ML-r2SCAN+rVV10 predicts that the (011) surface plane of orthorhombic Sr2HfTe4 in Pbam, orthorhombic (from the bulk band edges) has a VBM depth below vacuum of 4.42 eV. ML-DFT (r2SCAN) gives the (20-25) surface plane of rhombohedral GeWSiN4 in R3m, rhombohedral (from the bulk band edges) a VBM depth below vacuum of 5.16 eV. ML-DFT (r2SCAN) gives the (111) surface of K2Li2GeO4 in P-1 (from the bulk band edges) a VBM depth below vacuum of 4.14 eV. ML-r2SCAN+U predicts that the (001) surface plane of monoclinic NH5VSe2O7 in P21/m, monoclinic (from the bulk band edges) has a VBM depth below vacuum of 5.53 eV. ML-DFT (r2SCAN) gives the (100) surface of SrSO4 in Pnma (from the bulk band edges) a VBM depth below vacuum of 5.98 eV. ML-DFT (r2SCAN) predicts that the (010) surface of Ga4SnS7 in Pc (from the bulk band edges) has a VBM depth below vacuum of 6.30 eV. ML-hybrid DFT (HSE06) predicts that the (103) surface of GdAgSe2 in I41md (from the bulk band edges) has a VBM depth below vacuum of 5.21 eV. ML-DFT (r2SCAN) gives the (001) surface plane of triclinic Li2PdSnF8 in P-1, triclinic (from the bulk band edges) a VBM depth below vacuum of 7.43 eV. ML-hybrid DFT (HSE06) gives the (011) surface plane of triclinic Ta2S9 in P-1, triclinic (from the bulk band edges) a VBM depth below vacuum of 5.45 eV. ML-r2SCAN+U predicts that the (100) surface plane of orthorhombic Bi2Dy4O9 in Pbam, orthorhombic (from the bulk band edges) (remark: 4f levels left out) has a VBM depth below vacuum of 4.71 eV. ML-hybrid DFT (HSE06) gives the (102) surface plane of tetragonal ordered GaAs0.5Sb0.5 in I-42d, tetragonal (from the bulk band edges) a VBM depth below vacuum of 4.91 eV. ML-DFT (r2SCAN) predicts that the (10-10) surface plane of hexagonal Na6MgO4 in P63mc, hexagonal (from the bulk band edges) has a VBM depth below vacuum of 2.95 eV. ML-DFT (r2SCAN) gives the (100) surface plane of triclinic BaCSN4H in P-1, triclinic (from the bulk band edges) a VBM depth below vacuum of 5.77 eV. ML-DFT (r2SCAN) gives the (010) surface plane of orthorhombic Ca3Sn2O7 in Cmc21, orthorhombic (from the bulk band edges) a VBM depth below vacuum of 6.38 eV. ML-hybrid DFT (HSE06) predicts that the (011) surface plane of monoclinic C5H12N2O in P21/c, monoclinic (from the bulk band edges) has a VBM depth below vacuum of 5.95 eV. ML-DFT (r2SCAN) predicts that the (101) surface plane of tetragonal VBO4 in I41/amd, tetragonal (from the bulk band edges) has a VBM depth below vacuum of 7.53 eV. ML-hybrid DFT (HSE06) gives the (211) surface plane of tetragonal BaMgSbF in P4/nmm, tetragonal (from the bulk band edges) a VBM depth below vacuum of 4.01 eV. ML-hybrid DFT (HSE06) gives the (10-2) surface plane of monoclinic Y3DyS6 in P21/m, monoclinic (from the bulk band edges) (remark: 4f levels left out) a VBM depth below vacuum of 6.62 eV. ML-hybrid DFT (HSE06) gives the (001) surface plane of orthorhombic MgCuP in Pnma, orthorhombic (from the bulk band edges) a VBM depth below vacuum of 3.59 eV. ML-DFT (r2SCAN) gives the (10-11) surface plane of rhombohedral HgW2S4 in R32, rhombohedral (from the bulk band edges) a VBM depth below vacuum of 5.14 eV. ML-DFT (r2SCAN) predicts that the (101) surface plane of tetragonal KLiMnS2 in I-4m2, tetragonal (from the bulk band edges) has a VBM depth below vacuum of 4.14 eV. ML-DFT (r2SCAN) gives the (001) surface plane of monoclinic C32H24N2O2 in C2, monoclinic (from the bulk band edges) a VBM depth below vacuum of 5.01 eV. ML-DFT (r2SCAN) gives the (130) surface plane of orthorhombic CsNb3O8 in Cmcm, orthorhombic (from the bulk band edges) a VBM depth below vacuum of 7.15 eV. ML-r2SCAN+rVV10 gives the (021) surface plane of monoclinic CsRbAs2S4 in C2, monoclinic (from the bulk band edges) a VBM depth below vacuum of 4.73 eV.